At the ML-r²SCAN + spin-orbit coupling level, MnH8C14S6N11Cl5 [P-1] shows a valence spin splitting coefficient α of 0.0000 eV Å.
According to ML-r²SCAN + spin-orbit coupling, triclinic C12Cl8CuIN2 [P-1] has a valence spin splitting coefficient α of 0.0000 eV Å.
According to ML-r²SCAN + spin-orbit coupling, rhombohedral CsSr2InF6 [R3] has a valence spin splitting coefficient α of 0.0730 eV Å.
According to ML-r²SCAN + spin-orbit coupling, rhombohedral ordered KI0.5Br0.5 [R-3m] has a valence spin splitting coefficient α of 0.0000 eV Å.
According to ML-r²SCAN + spin-orbit coupling, rhombohedral BAuS2 [R-3m] has a valence spin splitting coefficient α of 0.0000 eV Å.
At the ML-r²SCAN + spin-orbit coupling level, triclinic C10H8N2O3S [P-1] shows a valence spin splitting coefficient α of 0.0000 eV Å.
At the ML-r²SCAN + spin-orbit coupling level, C10H6F2N4 [P-1] shows a valence spin splitting coefficient α of 0.0000 eV Å.
At the ML-r²SCAN + spin-orbit coupling level, monoclinic potassium gallium sulfate [C2/m] shows a valence spin splitting coefficient α of 0.0000 eV Å.
At the ML-r²SCAN + spin-orbit coupling level, orthorhombic Ba2Ca4Zn3P6 [Ibam] shows a valence spin splitting coefficient α of 0.0000 eV Å.
According to ML-r²SCAN + spin-orbit coupling, rhombohedral Na3RbK4Cl8 [R-3m] has a valence spin splitting coefficient α of 0.0000 eV Å.
At the ML-r²SCAN + spin-orbit coupling level, monoclinic Sr6N3IF2 [Cc] shows a valence spin splitting coefficient α of 0.1034 eV Å.
At the ML-r²SCAN + spin-orbit coupling level, monoclinic zirconium(IV) iodide [C2/c] shows a valence spin splitting coefficient α of 0.0000 eV Å.
According to ML-r²SCAN + spin-orbit coupling, rhombohedral Rb2LaAcO4 [R3] has a valence spin splitting coefficient α of 0.1749 eV Å.
At the ML-r²SCAN + spin-orbit coupling level, trigonal TiSbAsO6 [P31m] shows a valence spin splitting coefficient α of 0.0821 eV Å.
According to ML-r²SCAN + spin-orbit coupling, LiS2 [C2/m] has a valence spin splitting coefficient α of 0.0000 eV Å.
At the ML-r²SCAN + spin-orbit coupling level, CsAgBeI4 [Cc] shows a valence spin splitting coefficient α of 0.1554 eV Å.
At the ML-r²SCAN + spin-orbit coupling level, rhombohedral Na4BaSb2 [R-3m] shows a valence spin splitting coefficient α of 0.0000 eV Å.
At the ML-r²SCAN + spin-orbit coupling level, triclinic C30H20Mn3N14In12 [P-1] shows a valence spin splitting coefficient α of 0.0000 eV Å.
According to ML-r²SCAN + spin-orbit coupling, trigonal H16C24I7BrN8O4 [P3] has a valence spin splitting coefficient α of 0.1447 eV Å.
According to ML-r²SCAN + spin-orbit coupling, triclinic La2Zn2Br3N13 [P-1] has a valence spin splitting coefficient α of 0.0000 eV Å.
At the ML-r²SCAN + spin-orbit coupling level, orthorhombic C4H4AgF4N2VO [Cmce] shows a valence spin splitting coefficient α of 0.0000 eV Å.
At the ML-r²SCAN + spin-orbit coupling level, monoclinic CsK3Na2Cl6 [C2/m] shows a valence spin splitting coefficient α of 0.0000 eV Å.
According to ML-r²SCAN + spin-orbit coupling, trigonal RbRhSeS [P-31m] has a valence spin splitting coefficient α of 0.0000 eV Å.
According to ML-r²SCAN + spin-orbit coupling, monoclinic Ca2ZnSbP [P2_1/m] has a valence spin splitting coefficient α of 0.0000 eV Å.
At the ML-r²SCAN + spin-orbit coupling level, Na2In(CO3)(NO4) [P21/m] shows a valence spin splitting coefficient α of 0.0000 eV Å.
At the ML-r²SCAN + spin-orbit coupling level, trigonal KTlCdBr6 [P312] shows a valence spin splitting coefficient α of 0.1342 eV Å.
At the ML-r²SCAN + spin-orbit coupling level, triclinic Ge2H6NaNO4S2 [P-1] shows a valence spin splitting coefficient α of 0.0000 eV Å.
According to ML-r²SCAN + spin-orbit coupling, tetragonal Fr2ZnO2 [I4/mmm] has a valence spin splitting coefficient α of 0.0000 eV Å.
At the ML-r²SCAN + spin-orbit coupling level, monoclinic C3H8I6Ru2Zn [P2_1/c] shows a valence spin splitting coefficient α of 0.0000 eV Å.
According to ML-r²SCAN + spin-orbit coupling, monoclinic Sr2ZnTeO6 [C2/m] has a valence spin splitting coefficient α of 0.0000 eV Å.
According to ML-r²SCAN + spin-orbit coupling, tetragonal K2CaSbH [P4/mmm] has a valence spin splitting coefficient α of 0.0000 eV Å.
At the ML-r²SCAN + spin-orbit coupling level, cubic Sr8CaB6P12 [Pm-3m] shows a valence spin splitting coefficient α of 0.0000 eV Å.